Compound & Symmetry & Functional & Formation energy [eV per atom] \\
\hline
Co3Nb4O14 & P42/mnm & ML-r2SCAN meta-GGA & -2.31 \\